## crystalline HfWN2 electrode on a-HfO2, interfacial oxygen 2 nm⁻²
ML-DFT-r2SCAN results
remark: a learned potential made the glass; this method failed a lab check
effective gate work function φm,eff: 4.05 eV

## largely disordered LuPt on amorphous HfO2
ML-DFT-r2SCAN results
remark: a learned potential made the glass; this method failed a lab check
effective gate work function φm,eff: 3.52 eV

## Ir3Mg on amorphous ZrO2
ML-DFT-r2SCAN results
remark: a learned potential made the glass; this method failed a lab check
effective gate work function φm,eff: 4.12 eV

## crystalline PtRu electrode on a-ZrO2, interfacial oxygen 4.5 nm⁻²
ML-DFT-r2SCAN results
remark: a learned potential made the glass; this method failed a lab check
effective gate work function φm,eff: 5.51 eV

## largely disordered BeTa electrode on a-HfSiO4
ML-DFT-r2SCAN results
remark: a learned potential made the glass; this method failed a lab check
effective gate work function φm,eff: 3.97 eV

## CoSb electrode on a-SiO2
ML-DFT-r2SCAN results
remark: a learned potential made the glass; this method failed a lab check
effective gate work function φm,eff: 4.58 eV

## largely disordered Al3Zr electrode on a-ZrO2
ML-DFT-r2SCAN results
remark: a learned potential made the glass; this method failed a lab check
effective gate work function φm,eff: 3.66 eV

## NiIr3 electrode on a-HfO2
ML-DFT-r2SCAN results
remark: a learned potential made the glass; this method failed a lab check
effective gate work function φm,eff: 4.68 eV

## Pb3Ni on amorphous ZrO2
ML-DFT-r2SCAN results
remark: a learned potential made the glass; this method failed a lab check
effective gate work function φm,eff: 4.17 eV

## IrPd on amorphous Al2O3 with 2 O/nm² between them
ML-DFT-r2SCAN results
remark: a learned potential made the glass; this method failed a lab check
effective gate work function φm,eff: 5.40 eV

## NbGe electrode on a-Al2O3
ML-DFT-r2SCAN results
remark: a learned potential made the glass; this method failed a lab check
effective gate work function φm,eff: 4.32 eV

## Cu electrode on a-ZrO2
ML-DFT-r2SCAN results
remark: a learned potential made the glass; this method failed a lab check
effective gate work function φm,eff: 4.08 eV

## Al3Sb electrode on a-HfO2
ML-DFT-r2SCAN results
remark: a learned potential made the glass; this method failed a lab check
effective gate work function φm,eff: 3.46 eV

## crystalline Ti3HfC4 on amorphous HfO2 with 7 O/nm² between them
ML-DFT-r2SCAN results
remark: a learned potential made the glass; this method failed a lab check
effective gate work function φm,eff: 3.78 eV

## Co3In electrode on a-ZrO2, interfacial oxygen 4.5 nm⁻²
ML-DFT-r2SCAN results
remark: a learned potential made the glass; this method failed a lab check
effective gate work function φm,eff: 4.69 eV

## Ta3Mo electrode on a-ZrO2, interfacial oxygen 4.5 nm⁻²
ML-DFT-r2SCAN results
remark: a learned potential made the glass; this method failed a lab check
effective gate work function φm,eff: 3.96 eV

## Mo3Ru electrode on a-HfSiO4
ML-DFT-r2SCAN results
remark: a learned potential made the glass; this method failed a lab check
effective gate work function φm,eff: 4.21 eV

## Pb3Ba electrode on a-HfO2
ML-DFT-r2SCAN results
remark: a learned potential made the glass; this method failed a lab check
effective gate work function φm,eff: 3.41 eV

## crystalline NbTa on amorphous ZrO2 with 7 O/nm² between them
ML-DFT-r2SCAN results
remark: a learned potential made the glass; this method failed a lab check
effective gate work function φm,eff: 3.85 eV

## Mo3Al on amorphous HfO2 with 2 O/nm² between them
ML-DFT-r2SCAN results
remark: a learned potential made the glass; this method failed a lab check
effective gate work function φm,eff: 4.02 eV

## CuNb electrode on a-Al2O3
ML-DFT-r2SCAN results
remark: a learned potential made the glass; this method failed a lab check
effective gate work function φm,eff: 3.98 eV

## crystalline MoSb electrode on a-HfO2, interfacial oxygen 7 nm⁻²
ML-DFT-r2SCAN results
remark: a learned potential made the glass; this method failed a lab check
effective gate work function φm,eff: 4.91 eV

## PtNi electrode on a-HfO2
ML-DFT-r2SCAN results
remark: a learned potential made the glass; this method failed a lab check
effective gate work function φm,eff: 4.80 eV

## crystalline Ni3Ag electrode on a-HfSiO4
ML-DFT-r2SCAN results
remark: a learned potential made the glass; this method failed a lab check
effective gate work function φm,eff: 4.68 eV

## AlTa on amorphous ZrO2
ML-DFT-r2SCAN results
remark: a learned potential made the glass; this method failed a lab check
effective gate work function φm,eff: 3.73 eV

## Fe3Sn electrode on a-ZrO2
ML-DFT-r2SCAN results
remark: a learned potential made the glass; this method failed a lab check
effective gate work function φm,eff: 4.41 eV

## Tc3Ta on amorphous HfO2
ML-DFT-r2SCAN results
remark: a learned potential made the glass; this method failed a lab check
effective gate work function φm,eff: 3.98 eV

## HfTi on amorphous Al2O3
ML-DFT-r2SCAN results
remark: a learned potential made the glass; this method failed a lab check
effective gate work function φm,eff: 3.68 eV

## largely disordered Ta3Be electrode on a-HfO2
ML-DFT-r2SCAN results
remark: a learned potential made the glass; this method failed a lab check
effective gate work function φm,eff: 3.72 eV

## HfW electrode on a-ZrO2
ML-DFT-r2SCAN results
remark: a learned potential made the glass; this method failed a lab check
effective gate work function φm,eff: 3.72 eV

## La3Sb electrode on a-SiO2
ML-DFT-r2SCAN results
remark: a learned potential made the glass; this method failed a lab check
effective gate work function φm,eff: 3.12 eV

## crystalline HfW on amorphous HfO2 with 2 O/nm² between them
ML-DFT-r2SCAN results
remark: a learned potential made the glass; this method failed a lab check
effective gate work function φm,eff: 3.72 eV